Machine-learning estimates, not calculations

surrogate HSE06 run on h-BN (space group P63/mmc), Ca substituting for B adjacent to the H interstitial finished: pair binding energy at total charge +1 = 2.46 eV
ML-predicted HSE06 run on wurtzite GaN (space group P63mc), Cl on N's site next to Si on Ga's site finished: stabilization energy of the pair in Cl_N(0) + Si_Ga(+1) → Cl_N–Si_Ga(+1) = 0.13 eV
ML-estimated HSE06 run on α-Al2O3, Mn_i interstitial beside In at an Al site finished: fixed-charge binding energy for In_Al(0) + Mn_i(+1) → In_Al–Mn_i(+1) = 0.2 eV
ML-predicted HSE06 run on rock-salt MgO, complex of O at a Mg site and substitutional Se on the O sublattice finished: binding energy of the -4 complex = 2.15 eV
surrogate HSE06 run on diamond cubic Si (space group Fd-3m), nearest-neighbor pair of an extra, interstitial Si atom and C on the Si site finished: binding energy (positive if they attract) (C_Si(0) + Si_i(-1) → C_Si–Si_i(-1)) = 1.48 eV
ML-estimated HSE06 run on tetragonal SrTiO3, Cd_Ti substitution next to an In_Sr substitution finished: binding energy (positive if they attract) (Cd_Ti(0) + In_Sr(+1) → Cd_Ti–In_Sr(+1)) = 0.24 eV
ML-HSE06 run on cubic diamond (C), nearest-neighbour configuration of the Au-on-C substitution and substitutional S on the C site finished: binding energy (attraction positive) for Au_C(-1) + S_C(+1) → Au_C–S_C(0) = 4.7 eV
ML-predicted HSE06 run on wurtzite AlN, one Al atom in place of a host N atom and a single Ge atom replacing Al on neighbouring sites finished: association energy for Al_N(+4) + Ge_Al(+1) → Al_N–Ge_Al(+5) = -1.16 eV
ML-predicted HSE06 run on wurtzite ZnO (space group P63mc), one As atom in place of a host Zn atom next to one Ni atom in an interstitial position finished: pair binding energy for a Fermi level at mid-gap = -0.37 eV
estimated HSE06 run on 4H-SiC, Pt_C substitutional defect with the O_i defect as its nearest neighbour finished: binding energy (positive if they attract) (Pt_C(+1) + O_i(0) → Pt_C–O_i(+1)) = 1.43 eV
surrogate HSE06 run on HfZrO4 (space group Pc), C_O-Li_i complex, an ordered alloy finished: energy lowering upon pairing, C_O(+4) + Li_i(+1) → C_O–Li_i(+5) = -0.36 eV
surrogate HSE06 run on α-quartz SiO2, Ge on Si's site next to Te on O's site finished: binding energy of the +2 complex = 0.88 eV
ML-predicted HSE06 run on bixbyite In2O3, W on In's site next to interstitial Cl finished: binding energy (positive if they attract) (Fermi level at the host's own trapped hole's level) = -0.99 eV
ML-estimated HSE06 run on cubic Sc2O3 (space group Ia-3), Ge_Sc substitutional defect adjacent to C occupying one O site finished: complex binding energy, C_O(+2) + Ge_Sc(+1) → C_O–Ge_Sc(+3) = 1.86 eV
ML-estimated HSE06 run on InGaZnO4 (space group P2/m), F on O's site next to Nb on Zn's site, an ordered alloy finished: binding energy (positive if they attract) (F_O(+1) + Nb_Zn(+3) → F_O–Nb_Zn(+4)) = -1.02 eV
ML-HSE06 run on zinc-blende SiGe (space group F-43m), Bi atom occupying a Ge site beside B in place of one Si atom, an ordered alloy finished: neutral binding energy = 1.66 eV
ML-estimated HSE06 run on zinc-blende GaAs, vacancy on the Ga site beside As on the Ga site finished: binding energy with pair and constituents neutral = 1.97 eV
estimated HSE06 run on β-Si3N4, nearest-neighbor pair of phosphorus replacing a silicon atom and gallium in place of one silicon atom finished: binding energy for E_F pinned at the valence band's top = 0.27 eV
ML-estimated HSE06 run on zircon, ZrSiO4, 1NN complex of Sc occupying one Zr site with substitutional K on the Si site finished: pair binding energy (K_Si(-1) + Sc_Zr(-1) → K_Si–Sc_Zr(-2)) = 0.29 eV
surrogate HSE06 run on CuAu-I ordered InGaAs2 (space group P-4m2), Ge replacing a Ga atom next to substitutional S on the As sublattice, an ordered alloy finished: energy lowering upon pairing, Ge_Ga(+1) + S_As(+1) + 2 e⁻ → Ge_Ga–S_As(0) = -0.11 eV
ML-estimated HSE06 run on α-SnO (space group P4/nmm), nearest-neighbor pair of a sodium atom at an interstitial site and germanium in place of one tin atom finished: binding energy with the Fermi level at mid-gap = 0.1 eV
estimated HSE06 run on quartz-type GeO2, nearest-neighbor pair of Hf at a Ge site and a C_O substitution finished: charge-neutral pair binding energy = -0.55 eV
surrogate HSE06 run on ZB InP, Ga_P-Sn_In pair finished: binding energy of the complex formed via Ga_P(0) + Sn_In(+1) → Ga_P–Sn_In(+1) = 0.43 eV
estimated HSE06 run on germanium, nearest-neighbor pair of a Na atom at an interstitial site and As in place of one Ge atom finished: equilibrium binding energy at the valence band's top = -0.32 eV
estimated HSE06 run on rhombohedral perovskite LaAlO3, N at a site normally held by O immediately neighbouring the Si-on-O substitution finished: binding energy (positive if they attract) (between neutral defects) = 1.83 eV
ML-HSE06 run on β-Ga2O3, complex of the Sc-on-Ga substitution and the As-on-O substitution at nearest-neighbour separation finished: pair binding energy for a Fermi level at the conduction band's bottom = -0.25 eV
ML-HSE06 run on zinc-blende ZnTe, complex of a potassium interstitial and an extra, interstitial potassium atom finished: binding energy (positive if they attract) (K_i(+1) + K_i(+1) → K_i–K_i(+2)) = -0.26 eV
ML-predicted HSE06 run on bulk 2H-WSe2, P on Se's site next to P on Se's site finished: binding energy for P_Se(-1) + P_Se(0) → P_Se–P_Se(-1) = 0.13 eV
surrogate HSE06 run on monoclinic HfO2 (space group P21/c), As on Hf's site next to interstitial K finished: binding energy of the complex formed via As_Hf(-1) + K_i(+1) → As_Hf–K_i(0) = 0.7 eV
estimated HSE06 run on CaF2 (space group Fm-3m), C on Ca's site next to a vacancy of F finished: binding energy in the neutral charge state = 2.04 eV
estimated HSE06 run on HfSiO4 (space group I41/amd), niobium replacing a silicon atom paired with antimony replacing a silicon atom finished: energy released by the reaction Nb_Si(-1) + Sb_Si(-1) → Nb_Si–Sb_Si(-2) = 0.33 eV
ML-HSE06 run on 2H-MoS2 (space group P63/mmc), S-on-Mo substitution paired with a vacant Mo site at nearest-neighbour distance finished: binding energy for all-neutral constituents = 1.07 eV